Neural-network predictions for materials that may not exist

compound	symmetry	functional	hole Frohlich coupling
Ca4Sb2Se	#122	ML-r2SCAN+rVV10 and r2SCAN	0.96
LaAlN2	#2	ML-r²SCAN	2.15
Sc6GaSn6HO17	Pccm	ML-r²SCAN	2.81
Mg2As7I	#11	ML-r2SCAN+rVV10 and r2SCAN	0.65
ordered NaIn0.25Ga0.75Sb4	#215	ML-r2SCAN+rVV10 and r2SCAN	0.35
Sr4ZrTiPt2O12	P-1	ML-r²SCAN	3.2
half-Heusler ScRhTe	-	ML-r²SCAN	0.198
Hf2Pt2GaBi	I-42d	ML-r²SCAN	0.284
Hg3PuTe2F6	#12	ML-r2SCAN+rVV10 and r2SCAN	3.3
LaP2F3	#11	ML-r2SCAN+rVV10 and r2SCAN	2.55
PbC10Ge2H8Br2	C2/m	ML-r2SCAN+rVV10 and r2SCAN	2.90
Ba2PdSn2O8	#12	ML-r²SCAN	5.1
CaGaPO	P-1	ML-r²SCAN	1.39
Ge2Te3S	P-1	ML-r2SCAN+rVV10 and r2SCAN	0.51
Li3PO4	#31	ML-r²SCAN	5.8
Na3Ca3InSb4	#136	ML-r2SCAN+rVV10 and r2SCAN	0.89
La2Y4Te9	#5	ML-r2SCAN+rVV10 and r2SCAN	1.00
Hg3P6O6N8	P-3	ML-r²SCAN	3.9
TaBeFePtO7	#102	ML-r²SCAN	2.53
Ca2ZnSbAs	#18	ML-r2SCAN+rVV10 and r2SCAN	0.60
TbH2Cl	#166	ML-r2SCAN+rVV10 and r2SCAN	0.88
Tl2CdSiS4	#121	ML-r²SCAN	2.48
ordered BeSn0.5Si0.5P2	#82	ML-r²SCAN	0.178
GeS2Te4	#36	ML-r2SCAN+rVV10 and r2SCAN	0.71